Surrogate-model predictions for possibly hypothetical materials (not calculations).

ML-r2SCAN with HSE06's shift predicts that a-(SiO$_{2}$)$_{0.642}$(TiO$_{2}$)$_{0.321}$(B$_{2}$O$_{3}$)$_{0.021}$(P$_{2}$O$_{5}$)$_{0.016}$ (remark: a learned potential made the glass; this method failed a lab check) has a predicted Tauc band gap of 4.8 eV. ML-HSE06 + spin-orbit coupling predicts that the junction between MgSSe (Se fraction 0.4375) and GaAsSb (Sb fraction 0.375) (substrate: InP(110)) (remark: this method failed a lab check) has a CBO (GaAs$_{0.625}$Sb$_{0.375}$ − MgS$_{0.5625}$Se$_{0.4375}$) of -0.6 eV. ML-DFT (r2SCAN) predicts that an AuNi/HfO$_{2}$ gate stack (remark: a learned potential made the glass) has a rigid work of separation of 1.1 J m-2. ML-r2SCAN with HSE06 band edges predicts that TiZn$_{2}$ on Si (100) (remark: this method failed a lab check) has an electron injection barrier of 0.3 eV. ML-r2SCAN+rVV10 gives the Pd (100)–single-layer GeS interface an unrelaxed W$_{sep}$ of 3.0 J m-2. ML-hybrid DFT (HSE06) gives a-Ga$_{11}$Si$_{25}$Se$_{64}$ (at.%) (remark: a learned potential made the glass) a predicted electronic gap not counting tail states of 2.7 eV. ML-r2SCAN+rVV10 predicts that the (001) surface plane of Sr$_{3}$Na$_{12}$H$_{12}$SeS$_{2}$ (#87) has a surface formation energy of 0.5 J m-2. ML-DFT (r2SCAN) predicts that a-(La$_{2}$O$_{3}$)$_{0.481}$(MgO)$_{0.281}$(SiO$_{2}$)$_{0.237}$ (remark: a learned potential made the glass) has a formation energy of -3.4 eV/atom. ML-DFT (r2SCAN) gives the (010) surface plane of Mg$_{5}$Rh$_{3}$Ca$_{2}$ (#72) a workfunction of 3.3 eV. ML-r2SCAN+rVV10 gives a MoTe$_{2}$ (0001) [P6$_{3}$/mmc]/CoSn$_{2}$ (101) [I4/mcm] stack (remark: this method failed a lab check) a work of separation of 0.4 J m-2. ML-r2SCAN with HSE06's shift gives a-Al$_{0.45}$Ba$_{0.31}$B$_{0.24}$O$_{0.834}$N$_{0.341}$ (remark: a learned potential made the glass; this method failed a lab check) a predicted Tauc band gap of 4.2 eV. ML-r2SCAN+rVV10 predicts that NpCsCl$_{4}$ (#12) has a predicted band gap of 1.6 eV. ML-DFT-PBEsol gives the (0001) surface of Y2Ga3Ru (R-3m) a surface formation energy of 1.4 J m-2. ML-r2SCAN+U predicts that the (111) surface plane of CaGeP$_{2}$O$_{7}$ (#2) (from the bulk band edges) has an ionization potential (IP) of 6.9 eV. ML-r2SCAN with HSE06's shift gives a-Al$_{17}$Sb$_{5}$Te$_{78}$ (at.%) (remark: a learned potential made the glass; this method failed a lab check) a predicted Tauc band gap of 0.7 eV. ML-r2SCAN+rVV10 predicts that amorphous Si24As34Se42 (remark: a learned potential made the glass) has a formation energy of -0.2 eV/atom. ML-DFT (r2SCAN) predicts that a Zr$_{3}$Ni/Al$_{2}$O$_{3}$ gate stack, with 4.5 O/nm² at the interface (remark: a learned potential made the glass; this method failed a lab check) has an effective gate work function φ$_{m}$,eff of 3.6 eV. ML-DFT (r2SCAN) predicts that Ti at infinite dilution in iridium (Ir) (#225) has an impurity solution energy relative to its pure element of -2.9 eV. ML-DFT (r2SCAN) predicts that Nb$_{3}$Ta$_{2}$BaRbO$_{9}$ (#99) has an E$_{f}$ of -2.7 eV/atom. ML-DFT (r2SCAN) gives Zn$_{4}$Co$_{7}$Mg (#2) a plasma energy ħω_p of 4.8 eV. ML-r2SCAN with HSE06's shift gives a-W$_{17}$As$_{22}$Se$_{54}$S$_{7}$ (at.%) (remark: a learned potential made the glass; this method failed a lab check) a predicted Tauc band gap of 1.6 eV. ML-r2SCAN, quasi-harmonic to first order gives AlMg$_{2}$O$_{2}$N (#139) a r²SCAN orientation-averaged coefficient of linear thermal expansion at 300 K of 9 ×10⁻⁶ K⁻¹. ML-DFT (r2SCAN) predicts that a-(SiO$_{2}$)$_{0.936}$(Sc$_{2}$O$_{3}$)$_{0.064}$ (remark: a learned potential made the glass) has a formation energy of -3.0 eV/atom. ML-DFT (r2SCAN) gives MnCrTe4 (P-1) (remark: without LO-TO splitting) a highest phonon wavenumber at q = 0 (without LO–TO splitting) of 226 cm-1.